{"compound": "Zn₂Co₃IrS₈", "space_group": "#215", "method": "ML-DD-RSH-CAM with spin-orbit coupling", "estimated E_gap [eV]": 1.79}
{"compound": "Cs₄TlBr₅", "space_group": "#87", "method": "ML-DFT-HSE06", "estimated E_gap [eV]": 4.62}
{"compound": "NdBi₃Se₃S₃", "space_group": "#11", "method": "ML-DFT-HSE06", "remark": "4f levels left out", "estimated E_gap [eV]": 1.60}
{"compound": "Gd₂₄Ga₈O₄₇", "space_group": "#6", "method": "an ML model of an optimally tuned hybrid with spin-orbit coupling", "estimated E_gap [eV]": 4.46}
{"compound": "MnTaNb₂S₆", "space_group": "#164", "method": "ML-DFT-HSE06", "estimated E_gap [eV]": 0.00}
{"compound": "GaAlSb₂", "space_group": "#122", "method": "ML-HSE06+D3", "estimated E_gap [eV]": 1.40}
{"compound": "Tl2O3", "space_group": "Cc", "method": "ML-evGW0", "estimated E_gap [eV]": 0.52}
{"compound": "Cu₂BiSe₃", "space_group": "#12", "method": "ML-DFT-HSE06", "estimated E_gap [eV]": 0.00}